Surrogate-model predictions

| compound | space group | case | method | remark | result |
|---|---|---|---|---|---|
| 2H-molybdenum disulphide | #194 | substitutional Al impurity at the Mo site neighboring a substitutional Al impurity at the Mo site (Al_Mo–Al_Mo) | surrogate HSE06 hybrid DFT | shallow levels aren't counted | trap depth Ec − Et (3-/4-) 0.25 eV |
| theta-aluminum oxide | - | substitutional Sb impurity at the Al site neighboring an O antisite on the Al site (Sb_Al–O_Al) | ML-HSE06 hybrid DFT | shallow levels aren't counted | trap depth Ec − Et (+/0) 2.9 eV |
| alpha-gallium nitride | - | N self-interstitial neighboring a substitutional F impurity at the N site (Nᵢ–F_N) | surrogate HSE06 hybrid DFT | shallow levels aren't counted | trap depth Ec − Et (+/-) 0.12 eV |
| 4H-silicon carbide | #186 | interstitial F atom neighboring a substitutional B impurity at the Si site (Fᵢ–B_Si) | ML-estimated HSE06 hybrid DFT | shallow levels aren't counted | trap depth Ec − Et (0/2-) 0.98 eV |
| sinoite (disilicon dinitride oxide) | - | interstitial Ni atom neighboring an O-site vacancy (Niᵢ–V_O) | ML-predicted HSE06 hybrid DFT | shallow levels aren't counted | trap depth Ec − Et (2+/+) 6.19 eV |
| zincblende indium phosphide | - | P self-interstitial neighboring a substitutional Mg impurity at the In site (Pᵢ–Mg_In) | estimated HSE06 hybrid DFT | shallow levels aren't counted | trap depth Ec − Et (2+/0) 0.74 eV |
| diamond (carbon) | - | substitutional Si neighboring substitutional N (Si_C–N_C) | ML-estimated HSE06 hybrid DFT | shallow levels aren't counted | trap depth Ec − Et (+/0) 1.72 eV |
| m-hafnia | - | substitutional Re impurity at the Hf site neighboring a substitutional N impurity at the O site (Re_Hf–N_O) | estimated HSE06 hybrid DFT | shallow levels aren't counted | trap depth Ec − Et (7+/6+) 5.1 eV |
| MgO | Fm-3m | Cl on O's site next to Li on Mg's site | surrogate HSE06 hybrid DFT | shallow levels aren't counted | trap depth Ec − Et (+/0) 6.41 eV |
| monoclinic ordered Hf₀.₅Zr₀.₅O₂ | #7 | Zr-site vacancy neighboring a substitutional S impurity at the O site (V_Zr–S_O), an ordered alloy | ML-estimated HSE06 hybrid DFT | shallow levels aren't counted | trap depth Ec − Et (4+/2+) 3.65 eV |
| wurtzite zinc oxide | #186 | interstitial Li atom neighboring a substitutional Mo impurity at the Zn site (Liᵢ–Mo_Zn) | estimated HSE06 hybrid DFT | shallow levels aren't counted | trap depth Ec − Et (3+/2+) 1.19 eV |
| c-silicon | - | substitutional P neighboring substitutional Ag (P_Si–Ag_Si) | estimated HSE06 hybrid DFT | shallow levels aren't counted | trap depth Ec − Et (0/-) 0.29 eV |